Surrogate-model predictions

HfO2 [Pca21], nearest-neighbour configuration of an extra Li atom between lattice sites and an extra Cr atom between lattice sites by ML-HSE06 -> binding energy (positive if they attract) (Cr_i(-2) + Li_i(-1) → Cr_i–Li_i(-3)) 0.54 eV